Estimates, from a fitted model

For each compound: ML-estimated bulk modulus [GPa]; ML-estimated volume per atom [Å³]
Al₂(NiGe)₃ is 130 14.0
Se₀.₂₁Te₀.₇₉ is 21 32
CeGe₂H₇HgO₈ is 44 11.3
Cr₃B is 250 10.1
TaW is 250 16.8
SnW₃O₈ is 110 12.5
Mn₂.₇₄Cu₁.₂₆ is 100 13.3
SrCo10P6 is 170 12.3
IrAl₃ is 150 15.2
MgSO3 is 67 12.3
LuInGe₂ is 73 21
In₀.₀₁Al₀.₉₉ is 75 16.8
CaW₀.₄Mo₀.₆O₄ is 80 13.0
K₂As₂O₅F₂ is 27 15.9
Si₆P is 90 19.4
NiRh2 (Fm-3m) is 240 13.0